Estimated by a model fitted to DFT

Task: estimate the ML-estimated r2SCAN result for Sn hopping between interstitial positions in cubic In2O3 (space group Ia-3) (bixbyite, doubly positive).
Answer: migration barrier 1.38 eV